# Estimates from a network trained on simulations for real and hypothetical materials

We ran ML-r2SCAN+rVV10 on P4/mmm CoPt(101) on R-3 CaSnO3(0001) (remark: this method failed a lab check) and found that its work per unit area to separate the interface into two free surfaces is 0.80 J/m^2. We ran ML-r2SCAN on Zr2Ru12Si7 (P-6, no. 174) and found that its shear modulus G is 97 GPa. We ran ML-r2SCAN on the interchange of one Mg atom and one Ir atom in MgZr2Ir9 (P4/mmm, no. 123) (charge: 0) and found that its formation energy of a close antisite pair is 0.79 eV. When Pt3Te8 (P-3m1, no. 164) is calculated with ML-r2SCAN, the incompressibility is 46.1 GPa. When cubic cobalt disilicide (110) on top of cubic zinc diselenide (110) is calculated with ML-r2SCAN+rVV10 (remark: this method failed a lab check), the work per unit area to separate the interface into two free surfaces is 1.64 J/m^2. When YZr2Ir2 (I4/mmm) is calculated with ML-r2SCAN, the E_form is -0.86 eV per atom. When the (010) surface plane of RbCu2TaSe4 (Ama2, no. 40) is calculated with ML-r2SCAN+rVV10, the ionization energy is 4.42 eV. We ran ML-r2SCAN+rVV10 on ordered YAs0.2P0.8 (Immm, no. 71) and found that its ħω_p is 1.64 eV. When Er5GeS4 (I4/m, no. 87) is calculated with ML-r2SCAN, the shear modulus G is 61 GPa. When the cubic SiC2N4(110)/palmierite-type Ba3P2O8(0001) heterointerface is calculated with ML-r2SCAN+rVV10 with HSE06 band edges, the ΔE_v (SiC2N4 relative to Ba3P2O8) is -1.80 eV. We ran ML-r2SCAN on Ag5ZnAl6 (Imm2) and found that its ħω_p is 6.58 eV. We ran ML-HSE06+SOC on Mg0.125Zn0.875O/Al0.8125Ga0.1875N on In0.25Ga0.75N(0001) (remark: this method failed a lab check) and found that its ΔE_c (Al0.8125Ga0.1875N relative to Mg0.125Zn0.875O) is 1.04 eV. When the (11-20) surface of Mg4Te3S (P3m1) is calculated with ML-r2SCAN, the ionization energy is 6.00 eV. When LaScO3/BiAl0.25Sc0.75O3 on Ba0.5Sr0.5TiO3(001) is calculated with an ML model of a dielectric-dependent hybrid+SOC (remark: this method failed a lab check), the ΔE_c (BiAl0.25Sc0.75O3 relative to LaScO3) is -1.89 eV. We ran ML-r2SCAN+rVV10 with HSE06 band edges on the copper(110)/1L tungsten disulfide contact (remark: this method failed a lab check) and found that its n-type Schottky barrier height is 0.56 eV. When the (010) surface plane of K3MnBiSe2S2 (P-1, no. 2) is calculated with ML-r2SCAN, the ionization energy is 3.77 eV. When the titanium nitride (110)/1L palladium diselenide contact is calculated with ML-r2SCAN+rVV10, the rigid work of separation is 2.72 J/m^2. When Sb23Ge13Se64 glass is calculated with ML-r2SCAN (remark: a learned potential made the glass), the static dielectric constant is 15.8. We ran an ML model of a learned potential on Si0.58Y0.42O0.99N0.533 glass and found that its density is 3.90 g/cc. When ordered Mg0.5Cd0.5Te (I-42d, no. 122) is calculated with ML-r2SCAN+rVV10 (remark: without LO-TO splitting), the ω_max(Γ) is 258 cm-1. We ran ML-DD-RSH-CAM with spin-orbit coupling on CaMgSnS4 (P4122, no. 91) and found that its estimated band gap is 3.01 eV. When Zn0.375Cd0.625S0.0625Se0.9375/Al0.125Ga0.875As0.5Sb0.5 on ZnS0.3125Te0.6875(110) is calculated with ML-HSE06+SOC (remark: this method failed a lab check), the ΔE_v (Zn0.375Cd0.625S0.0625Se0.9375 relative to Al0.125Ga0.875As0.5Sb0.5) is -1.25 eV. When Pt(111) on Sr2TiO4(001) (K2NiF4 structure) is calculated with ML-r2SCAN+rVV10 with HSE06 band edges, the n-type Schottky barrier height is 1.41 eV. We ran ML-r2SCAN on a neutral oxygen vacancy defect (Vac_O) in Cu3Co2IrO6 (C2/m, no. 12) (O-rich) and found that its formation enthalpy is 3.49 eV.